Values estimated by a neural network for materials that may not exist.

We ran ML-r2SCAN+rVV10 on amorphous Si61Al25Ge14 oxide (remark: a learned potential made the glass) and found that its density is 2.57 g/cm³.
We ran ML-r2SCAN+rVV10 with HSE06 band edges on a Pd2Si(0001) (P-62m)/RbErO2(10-14) (R-3m) Schottky contact (remark: this method failed a lab check; 4f levels left out) and found that its electron barrier is 2.26 eV.
We ran ML-r2SCAN on V in dilute solid solution in A15 W and found that its heat of solution from its element is -0.16 eV.
When PrGaN2 (space group P212121) is calculated with ML-r2SCAN, the static dielectric constant is 23.0.
We ran ML-r2SCAN on MgPd3Al9 (space group C2/m) and found that its plasma frequency is 4.37 eV.
When the PbSnO3–SrZrO3 heterointerface, (001) orientation, at the in-plane lattice constant of BaHf0.25Sn0.75O3 is calculated with an ML model of a dielectric-dependent hybrid with spin–orbit coupling (remark: this method failed a lab check), the hole barrier from the first layer into the second is 0.90 eV.
When ZnPa2O6 (0001) (space group P-3m1) is calculated with ML-r2SCAN+rVV10, the ionization potential is 7.02 eV.
When the AlSb–In0.25Al0.75As0.125Sb0.875 heterointerface, (001) orientation, at the in-plane lattice constant of InP is calculated with ML-HSE06 with spin–orbit coupling (remark: this method failed a lab check), the electron barrier from the first layer into the second is 0.00 eV.
When TlAsTeS (space group Ima2) is calculated with ML-DD-r2SCANH with spin-orbit coupling, the estimated band gap is 0.92 eV.
When alpha-BaB2O4 is calculated with ML-HSE06, the electronic permittivity is 2.54.
We ran ML-r2SCAN on IrMg on amorphous HfO2 with 7 O/nm² between them (remark: a learned potential made the glass; this method failed a lab check) and found that its effective work function is 4.13 eV.
We ran ML-r2SCAN+rVV10 on silicon barium oxynitride glass (Si0.87Ba0.13O1.407N0.309) (remark: a learned potential made the glass) and found that its density is 2.92 g/cm³.
We ran ML-r2SCAN+rVV10 on In0.58Ge0.2Zn0.13Al0.09O1.54 glass (remark: a learned potential made the glass) and found that its formation energy is -1.88 eV/atom.
When a film of amorphous Hf0.8Ca0.2O1.8 on 4H-SiC is calculated with ML-r2SCAN with hybrid band edges (remark: a learned potential made the glass; this method failed a lab check), the electron barrier is 0.78 eV.
When P-43m Cu3TaS4(110) on P-3m1 MgO2H2(0001) is calculated with ML-r2SCAN+rVV10 (remark: this method failed a lab check), the work of separation is 0.58 J/m².
We ran ML-r2SCAN+rVV10 on TaN(11-20) (P-6m2)/TiS3(10-1) (P2_1/m) (remark: this method failed a lab check) and found that its work of separation is 2.72 J/m².
When Au in dilute solid solution in Ca (space group Im-3m) is calculated with ML-r2SCAN, the heat of solution from its element is -0.92 eV.
When PbS(100) (Fm-3m)/CaAg(001) (Cmcm) is calculated with ML-r2SCAN+rVV10 (remark: this method failed a lab check), the work of separation is 1.22 J/m².
When Mg2As2S5 (space group P-3m1) is calculated with ML-HSE06, the electronic permittivity is 9.1.
We ran ML-HSE06 on Na3Rh4CuP4 (space group P4/nmm) and found that its estimated band gap is 0.00 eV.
When the Ag vacancy in AgCd2AlSe4 (space group I-42m) is calculated with ML-r2SCAN+rVV10 with HSE06 band edges (remark: further charges may be stable), the transition level above valence band (0/-1) is 0.15 eV.
We ran ML-r2SCAN+rVV10 on Te0.7Hf0.26Ga0.04 glass (remark: a learned potential made the glass) and found that its formation energy is -0.54 eV/atom.
When Fe vacancy hopping in FeAsO4 (space group P4_2/mnm) (ion charge: 3, path: the easiest) is calculated with ML-r2SCAN on a learned potential's paths, the migration barrier is 1.77 eV.
When the (100) surface of Be2CdTe2S (space group Cmc21) is calculated with ML-r2SCAN, the ionization potential is 5.90 eV.
We ran ML-r2SCAN+U on MgSnO3 (space group R3c) (remark: without LO-TO splitting) and found that its highest zone-center phonon frequency is 705 cm⁻¹.
When Ba3Sc2O5Se (space group P-42m) is calculated with ML-HSE06, the estimated band gap is 3.80 eV.
We ran ML-DD-r2SCANH with spin-orbit coupling on KTaOI4 (space group C2) and found that its estimated band gap is 2.10 eV.
We ran ML-r2SCAN+rVV10 on the CuZn(110)/SiO2(111) (α-cristobalite structure) interface (remark: this method failed a lab check) and found that its work of separation is 0.57 J/m².
When KO3 (space group P2_1/c) is calculated with ML-r2SCAN and HSE06, the electronic permittivity is 2.23.
We ran ML-r2SCAN+rVV10 on the (100) surface of Hf5Ir2 (space group C2/c) and found that its work function is 3.53 eV.
We ran ML-r2SCAN on KBeCdAlS4 (space group Pc) and found that its electronic permittivity by r2SCAN is 4.39.
We ran ML-r2SCAN on Sn5SiO3 (space group P2_1) and found that its shear modulus is 22.3 GPa.